Neural-network predictions for possibly hypothetical materials.

We ran ML-r²SCAN on CsZnIn3HgSb8 (space group Cm) (temperature: 300) and found that its average LTC at 300 K excluding isotope scattering, from r2SCAN Boltzmann transport calculations is 0.84 W/m-K. We ran ML-r²SCAN on Pd2Ba8Se3S8 (space group No. 28) (for T = 300 K) and found that its κ_lat without phonon-isotope scattering is 1.23 W/m-K. We ran ML-r2SCAN+rVV10 on CuCdAgSiTe4 (space group I-4) and found that its average LTC at 300 K excluding isotope scattering, from r2SCAN Boltzmann transport calculations is 1.94 W/m-K. When the mercury cadmium zinc sulfide HgCd2ZnS4 (space group No. 82) is calculated with ML-r2SCAN+rVV10, the average LTC at 300 K excluding isotope scattering, from r2SCAN Boltzmann transport calculations is 1.98 W/m-K. When Hf2CoRhBi2 intermetallic (space group No. 6) (temperature: 300) is calculated with ML-r²SCAN, the average LTC at 300 K excluding isotope scattering, from r2SCAN Boltzmann transport calculations is 10.5 W/m-K. When GaSiTe3O (space group No. 5) (temperature: 300) is calculated with ML-r2SCAN+rVV10, the average LTC at 300 K excluding isotope scattering, from r2SCAN Boltzmann transport calculations is 2.74 W/m-K. When InGeO (space group R-3m) (at 300 K) is calculated with ML-r2SCAN+rVV10, the κ_lat without phonon-isotope scattering is 14.1 W/m-K. When ScNbMoO7 (space group Cm) (at 300 K) is calculated with ML-r²SCAN, the κ_lat without phonon-isotope scattering is 2.75 W/m-K. We ran ML-r²SCAN on AgBiOTe (space group No. 129) (for T = 300 K) and found that its κ_lat without phonon-isotope scattering is 0.91 W/m-K. When β-hafnium nitride iodide (for T = 300 K) is calculated with ML-r2SCAN+rVV10, the κ_lat without phonon-isotope scattering is 12.5 W/m-K. We ran ML-r2SCAN+U on VMoO4·H2O (space group No. 15) (for T = 300 K) and found that its κ_lat without phonon-isotope scattering is 9.7 W/m-K. When NaRb9K3Cs3Se8 (space group No. 64) (temperature: 300) is calculated with ML-r2SCAN+rVV10, the average LTC at 300 K excluding isotope scattering, from r2SCAN Boltzmann transport calculations is 0.52 W/m-K. When the praseodymium yttrium bromide PrYBr3 (space group No. 12) is calculated with ML-r2SCAN+rVV10, the average LTC at 300 K excluding isotope scattering, from r2SCAN Boltzmann transport calculations is 2.68 W/m-K. When YMoN3 (space group P21/m) (at 300 K) is calculated with ML-r²SCAN, the κ_lat without phonon-isotope scattering is 11.0 W/m-K. We ran ML-r2SCAN+rVV10 on the sodium cobalt rhodium sulfide Na3Co6RhS12 (space group No. 13) and found that its average LTC at 300 K excluding isotope scattering, from r2SCAN Boltzmann transport calculations is 5.2 W/m-K. We ran ML-r²SCAN on LaAcO2Te (space group I4mm) (at 300 K) and found that its κ_lat without phonon-isotope scattering is 6.0 W/m-K. When FeV6Mn2KO15 (space group No. 4) (for T = 300 K) is calculated with ML-r2SCAN+U, the κ_lat without phonon-isotope scattering is 3.9 W/m-K. When Sr2MgCrN4 (space group Pmmn) (at 300 K) is calculated with ML-r²SCAN, the κ_lat without phonon-isotope scattering is 4.9 W/m-K. We ran ML-r²SCAN on Hg4Be2H6I5F (space group No. 174) (for T = 300 K) and found that its κ_lat without phonon-isotope scattering is 0.49 W/m-K. We ran ML-r2SCAN+rVV10 on CrH2Se2O6 (space group No. 14) (for T = 300 K) and found that its κ_lat without phonon-isotope scattering is 4.4 W/m-K. When AuSeF (space group No. 10) (for T = 300 K) is calculated with ML-r²SCAN, the κ_lat without phonon-isotope scattering is 4.2 W/m-K. When Cd2UGd2As2O13 (space group No. 139) (for T = 300 K) is calculated with ML-r²SCAN, the κ_lat without phonon-isotope scattering is 3.7 W/m-K. When CrSr2SbO6 (space group No. 12) (for T = 300 K) is calculated with ML-r2SCAN+U, the κ_lat without phonon-isotope scattering is 3.9 W/m-K. When the aluminum telluride Al2Te5 (space group No. 12) (for T = 300 K) is calculated with ML-r²SCAN, the κ_lat without phonon-isotope scattering is 2.81 W/m-K. When PbH4C4O6 (space group No. 20) (for T = 300 K) is calculated with ML-r²SCAN, the κ_lat without phonon-isotope scattering is 1.00 W/m-K. We ran ML-r2SCAN+rVV10 on the erbium zirconium sulfide Er2ZrS5 (space group No. 12) and found that its average LTC at 300 K excluding isotope scattering, from r2SCAN Boltzmann transport calculations is 4.8 W/m-K. We ran ML-r²SCAN on CuVP2O8 (space group No. 1) (for T = 300 K) and found that its κ_lat without phonon-isotope scattering is 4.2 W/m-K. When SiSeTe (space group No. 46) (for T = 300 K) is calculated with ML-r2SCAN+rVV10, the κ_lat without phonon-isotope scattering is 1.52 W/m-K. We ran ML-r²SCAN on the indium uranium oxide In6UO12 (space group No. 148) (for T = 300 K) and found that its κ_lat without phonon-isotope scattering is 3.7 W/m-K. When Th2BaN3F (space group No. 62) (for T = 300 K) is calculated with ML-r2SCAN+rVV10, the κ_lat without phonon-isotope scattering is 3.4 W/m-K. When BaSrSn intermetallic (space group No. 216) (temperature: 300) is calculated with ML-r²SCAN, the average LTC at 300 K excluding isotope scattering, from r2SCAN Boltzmann transport calculations is 2.43 W/m-K. We ran ML-r²SCAN on Al7Zn3Cd2S3N3O8 (space group P21) (at 300 K) and found that its κ_lat without phonon-isotope scattering is 10.9 W/m-K.